Surrogate-model predictions

Calculations on rhombohedral MoS2 (0001) with a tetragonal Pt3Ge (211) overlayer with ML-r2SCAN+rVV10 (remark: this method failed a lab check: work of separation) yield a work of interfacial separation of 1 J/m2.
With ML-r2SCAN+rVV10, we obtain for cubic MgS (100) with a cubic NdSe (100) overlayer (remark: this method failed a lab check: work of separation) a work of interfacial separation of 0.6 J/m2.